formula & symmetry & system & theory & remark & result \\
\hline
MoN & P-6m2 & (0001) surface & ML-PBEsol & - & work function 5.97 eV \\
amorphous hafnium-indium-selenium (18 at.% Hf, 15 at.% In and 67 at.% Se) & - & - & ML-r2SCAN+rVV10 & a learned potential made the glass & Young's modulus 36.0 GPa \\